Surrogate-model predictions

{"compound": "monoclinic Ti₈Se₃(001) with a monoclinic ZrTe₃(001) overlayer", "method": "ML-estimated r²SCAN+rVV10", "work of interfacial separation [J/m²]": 1.73}